According to ML-r2SCAN+rVV10, amorphous 70.1TiO2·18.8Bi2O3·11Al2O3 (remark: a learned potential made the glass) has a mass density (ρ) of 5.57 g/cm3.